Machine-learning estimates, not calculations

Ag₂BaGeS₄(001) covered by PtS(101)
functional: ML-estimated r2SCAN+rVV10
work of separation (WoS): 0.94 J/m^2

NbB₂(10-11) covered by Ru(10-10)
functional: ML-estimated r2SCAN+rVV10
work of separation (WoS): 4.95 J/m^2

NiAl(110) on TaN-ended Ta2N(11−21) (ε-Fe2N structure)
functional: ML-estimated r2SCAN+rVV10
remark: this method has passed no lab check, and failed one on pairs that react
interfacial cleavage energy: 3.42 J/m^2

Fm-3m Al(100) on I41/amd MoB(001)
functional: ML-estimated r2SCAN+rVV10
work of separation (WoS): 3.27 J/m^2

As₂Te₃(201) covered by PtS(101)
functional: ML-estimated r2SCAN+rVV10
work of separation (WoS): 0.53 J/m^2

Bi₂Te₂S(0001) covered by Sb₂Te(0001)
functional: ML-estimated r2SCAN+rVV10
remark: this method failed a lab check: work of separation
work of separation (WoS): 0.36 J/m^2

Ga(010)/S-terminated Ti₂SC(0001) stack
functional: ML-estimated r2SCAN+rVV10
remark: this method has passed no lab check, and failed one on pairs that react
interfacial cleavage energy: 1.42 J/m^2

Fm-3m CaSe(100) on R-3m Cs2O(0001)
functional: ML-estimated r2SCAN+rVV10
work of separation (WoS): 0.25 J/m^2

KNbO₃(100) covered by Hf₂Si(211)
functional: ML-estimated r2SCAN+rVV10
remark: this method failed a lab check: work of separation
work of separation (WoS): 0.59 J/m^2

LaRu₂(111) covered by Nb₆C₅(021)
functional: ML-estimated r2SCAN+rVV10
work of separation (WoS): 3.41 J/m^2

Sr(001)/MgWO₄(−111) stack
functional: ML-estimated r2SCAN+rVV10
remark: this method failed a lab check: a work of adhesion's change between two substrates
interfacial cleavage energy: 1.45 J/m^2

CrB(010) covered by Cu(100)
functional: ML-estimated r2SCAN+rVV10
work of separation (WoS): 3.55 J/m^2

GaS(0001) covered by TiRu(110)
functional: ML-estimated r2SCAN+rVV10
remark: this method failed a lab check: work of separation
work of separation (WoS): 1.29 J/m^2

NiAl(110)/brookite-structured TiO₂(110) stack
functional: ML-estimated r2SCAN+rVV10
remark: this method failed a lab check: a work of adhesion's change between two substrates
interfacial cleavage energy: 0.84 J/m^2

TiS₃(001) covered by Ti(0001)
functional: ML-estimated r2SCAN+rVV10
remark: this method failed a lab check: work of separation
work of separation (WoS): 3.99 J/m^2

hexagonal CdS(11-20) covered by NbRu(110)
functional: ML-estimated r2SCAN+rVV10
remark: this method failed a lab check: work of separation
work of separation (WoS): 2.2 J/m^2

CdAs₂O₆(10-10) covered by ZrTe₂(0001)
functional: ML-estimated r2SCAN+rVV10
remark: this method failed a lab check: work of separation
work of separation (WoS): 0.35 J/m^2

SrN₆(001) covered by FeAl₃Si₂(001)
functional: ML-estimated r2SCAN+rVV10
remark: this method failed a lab check: work of separation
work of separation (WoS): 1.15 J/m^2

SrZn₂P₂(0001) covered by Mo₃Si(100)
functional: ML-estimated r2SCAN+rVV10
remark: this method failed a lab check: work of separation
work of separation (WoS): 2.66 J/m^2

CaO(100) covered by InBi(001)
functional: ML-estimated r2SCAN+rVV10
remark: this method failed a lab check: work of separation
work of separation (WoS): 0.44 J/m^2

Fd-3m LaPt2(111) on Fm-3m Au(111)
functional: ML-estimated r2SCAN+rVV10
work of separation (WoS): 2.72 J/m^2

P63/mmc Zr2InN(0001) on Pnma LaAsTe(001)
functional: ML-estimated r2SCAN+rVV10
remark: this method failed a lab check: work of separation
work of separation (WoS): 1.85 J/m^2

I4/mmm Cs2HgO2(110) on Fdd2 Sr3As4(010)
functional: ML-estimated r2SCAN+rVV10
work of separation (WoS): 0.77 J/m^2

Ti₄O₅(100) covered by Ti₃B₄(001)
functional: ML-estimated r2SCAN+rVV10
work of separation (WoS): 2.58 J/m^2

Cmmm Ta5B6(010) on P63/mmc VP(10-10)
functional: ML-estimated r2SCAN+rVV10
work of separation (WoS): 4.44 J/m^2

PbSe(111) covered by VTc(111)
functional: ML-estimated r2SCAN+rVV10
remark: this method failed a lab check: work of separation
work of separation (WoS): 2.69 J/m^2

Ccce AuSn4(010) on Pm-3m BaZrO3(100)
functional: ML-estimated r2SCAN+rVV10
remark: this method failed a lab check: work of separation
work of separation (WoS): 0.63 J/m^2

Pm-3m Cu3Au(100) on Pm-3m BaSnO3(100)
functional: ML-estimated r2SCAN+rVV10
remark: this method failed a lab check: work of separation
work of separation (WoS): 1.92 J/m^2

BaMg₂Sb₂(0001) covered by CdAs₂(100)
functional: ML-estimated r2SCAN+rVV10
work of separation (WoS): 0.83 J/m^2

RuO₂(110) covered by WB(001)
functional: ML-estimated r2SCAN+rVV10
work of separation (WoS): 2.6 J/m^2

Ti₃InN(100) covered by Ca(100)
functional: ML-estimated r2SCAN+rVV10
work of separation (WoS): 1.41 J/m^2

P63/mmc GaSe(0001) on I4/mmm Rb2CaH4(001)
functional: ML-estimated r2SCAN+rVV10
work of separation (WoS): 0.21 J/m^2